# A fitted model's guesses for known or invented materials

Within ML-r2SCAN, Mg2TaN3 in I4/m is found to have an electronic contribution to the dielectric constant from r2SCAN of 4.7.
Within ML-r2SCAN, Ca8HfTe3H14 in P212121 is found to have an electronic contribution to the dielectric constant from r2SCAN of 5.1.
Within ML-r2SCAN, Ca2Bi2O5 in Fmmm is found to have a high-frequency dielectric constant of 5.0.
Sr5Fe4S11 in Pmn21 was studied in ML-r2SCAN+rVV10 and HSE06, where its high-frequency dielectric constant equals 5.7.
Ca2Y4W3Se10S4 in Pmna was studied in ML-HSE06, where its high-frequency dielectric constant equals 8.0.
Ag2GeSiS4 in Pmn21 was studied in ML-r2SCAN, where its high-frequency dielectric constant equals 7.3.
Within ML-r2SCAN+U and HSE06, Co2Pt3O8 in P4332 is found to have a high-frequency dielectric constant of 5.9.
Within ML-HSE06, on the structure from r2SCAN+rVV10, LiAuThTe3 in Cmcm is found to have an optical dielectric constant ε∞ calculated with HSE06 of 9.